Surrogate-model predictions

## HfSiO4 [I41/amd], Ga on Si's site next to Ti on Si's site
ML-predicted HSE06 results
binding energy for Ga_Si(0) + Ti_Si(0) → Ga_Si–Ti_Si(0): 0.15 eV

## SiC [F-43m], migration of interstitial Hf, 3C, charge 0
ML-predicted HSE06 results
migration barrier: 1.79 eV

## germanium, nearest-neighbour pair of Al at a site normally held by Ge and a single In atom replacing Ge
estimated HSE06 results
remark: shallow levels aren't counted
0/-1 level, VBM-referenced: 0.15 eV

## diamond cubic Si [Fd-3m], interstitial Ni next to interstitial vanadium (V, which isn't a vacancy)
ML-predicted HSE06 results
remark: shallow levels aren't counted
(+/0) defect level above the top of the valence band: 0.89 eV

## zinc-blende SiGe [F-43m], B_Si substitutional defect and Al on the Ge sublattice on neighbouring sites, an ordered alloy
ML-HSE06 results
remark: shallow levels aren't counted
0/-2 level, VBM-referenced: 0.17 eV

## monoclinic ZrO2, interstitial C atom in the first coordination shell of substitutional Mg on the Zr site
ML-HSE06 results
remark: shallow levels aren't counted
ε(+2/-1) − E_V: 3.35 eV

## zincite (ZnO), nearest-neighbor pair of interstitial N and Al at a Zn site
estimated HSE06 results
binding energy (positive if they attract) (Fermi level at the valence band's top): -0.95 eV

## Al2O3 [R-3c], Co interstitial carrying total charge 0, corundum
estimated r2SCAN results
migration barrier: 1.6 eV

## InP [F-43m], vacancy-assisted Re on In sites (with V_In) in charge state -4, zinc-blende
ML-predicted r2SCAN results
energy barrier for diffusion (excluding formation): 2.02 eV

## InGaZnO4 [P2/m], vacant Zn site beside Be at an In site, an ordered alloy
ML-predicted HSE06 results
remark: shallow levels aren't counted
-2/-3 ionization level above the VBM: 1.77 eV

## BAs [F-43m], -2 state of the Ca_B-V_B pair, zinc-blende
ML-estimated HSE06 results
diffusion barrier: 3.81 eV

## diamond, nearest-neighbour pair of a single C interstitial and the O interstitial
estimated HSE06 results
binding energy of the 0 complex: 3.45 eV

## bixbyite In2O3, single Be atom replacing In directly beside a single Mg atom replacing In
ML-estimated HSE06 results
remark: shallow levels aren't counted
-1/-2 level relative to the VBM: 1.68 eV

## zinc-blende GaP, substitutional aluminum on the gallium sublattice paired with a sulfur atom occupying a phosphorus site
surrogate HSE06 results
energy gain upon Al_Ga(0) + S_P(+1) → Al_Ga–S_P(+1): 0.07 eV

## beta-Ga2O3, Ca on Ga's site next to interstitial Cu
ML-estimated HSE06 results
neutral binding energy: 4.07 eV

## hexagonal La2O3, nearest-neighbor pair of C on the O site and a Ba_La substitution
ML-predicted HSE06 results
remark: shallow levels aren't counted
+5/+3 thermodynamic level (from VBM): 2.66 eV

## α-quartz SiO2, Cu substituting for Si adjacent to the H_i defect
ML-estimated HSE06 results
pair binding energy at total charge 0: 2.5 eV

## c-BN, substitutional Mo on the B sublattice next to substitutional Ti on the B sublattice
surrogate HSE06 results
remark: shallow levels aren't counted
transition level above valence band (0/-1): 4.81 eV

## GaN [P63mc], Te migration by the interstitial mechanism, wurtzite, charge +2
ML-r2SCAN results
kinetic barrier to long-range diffusion: 1.22 eV

## HfO2, N interstitial carrying total charge -3, monoclinic
estimated HSE06 results
migration barrier: 2.31 eV

## cubic Y2O3 [Ia-3], nearest-neighbour configuration of Ca substituting for Y and P at a site normally held by O
estimated HSE06 results
binding energy of the +2 complex: 1.54 eV

## SrTiO3, N_i carrying total charge +5, tetragonal
ML-predicted r2SCAN results
long-range migration barrier: 1.86 eV

## AlN [P63mc], vanadium migration by the interstitial mechanism, wurtzite, charge +1
ML-predicted r²SCAN results
migration barrier: 2.46 eV

## 2H-MoS2 [P63/mmc], complex of a Cl_S substitution and a K atom at an interstitial site
ML-estimated HSE06 results
fixed-charge binding energy (q = +2): -0.35 eV